Calculated results with some random noise added

At the approximate HSE06 level, As in place of one B atom next to As substituting for B in zinc-blende BAs shows a fixed-charge binding energy for As_B(+1) + As_B(+2) → As_B–As_B(+3) of -0.67 eV.

According to approximate r2SCAN, migration of interstitial copper in SnO2 in P42/mnm (rutile, charge +2, unpaired electrons: 1) has a migration energy (along [0 0 1]) of 1.14 eV.

At the approximate HSE06 level, Be on In's site next to P on In's site in zinc-blende InP shows a transition level above valence band (+1/0) of 1.29 eV.

At the approximate HSE06 level, hafnium on the silicon site paired with the silicon vacancy in α-quartz SiO2 (remark: a lower state of Hf_Si–v_Si(+1) may be missing; Hf_Si–v_Si can rearrange into a lower defect) shows a Fermi-level-dependent binding energy at the valence band's top of 3.75 eV.

At the approximate HSE06 level, La_i with charge +3 in In0.5Ga0.5As, with In and Ga in alternate (001) planes (the real alloy is mostly random) shows a rate-limiting migration barrier (within the (0 0 1) plane) of 0.82 eV.

At the approximate HSE06 level, F(N) diffusing via V(N), q = +3 in BN in P63/mmc (hexagonal) (remark: r2SCAN's barrier changed by -0.39 eV from the smaller supercell to the larger, so it may not be converged in the cell's size; The guest and the vacancy have formal charges of one sign, so they may repel, and be kept together only by the definition; At the highest saddle the closed shell isn't the lowest electronic state) shows a migration barrier (in all three dimensions) of 4.4 eV.

At the approximate HSE06 level, the Ti_Hf-F_i complex in monoclinic HfO2 (remark: the host may rearrange around Ti_Hf–F_i(0); Ti_Hf–F_i can rearrange into a lower defect) shows a position of the 0/-1 level above the VBM of 1.33 eV.

According to approximate HSE06, a complex of substitutional Li on the Ga site and substitutional Zn on the Ga site at nearest-neighbour separation in alpha-GaN has a charge transition level (-1/-2) below the conduction band minimum of 2.02 eV.

At the approximate HSE06 level, substitutional N on the Ge sublattice next to an extra, interstitial O atom in diamond-cubic Ge shows a E_C − ε(+1/0) of 0.72 eV.

According to approximate HSE06, O on P's site next to O on P's site in zinc-blende GaP (remark: the host may rearrange around O_P–O_P(0)) has a binding energy (positive if they attract) (O_P(0) + O_P(0) → O_P–O_P(0)) of 1.62 eV.

According to approximate HSE06, the N vacancy beside a Ca_Al substitution in w-AlN has a binding energy (positive if they attract) (Ca_Al(-1) + v_N(-1) → Ca_Al–v_N(-2)) of 0.89 eV.

At the approximate HSE06 level, As on Te's site next to a vacancy of Te in zinc-blende CdTe shows a complex binding energy, As_Te(-1) + v_Te(+2) → As_Te–v_Te(+1) of 0.25 eV.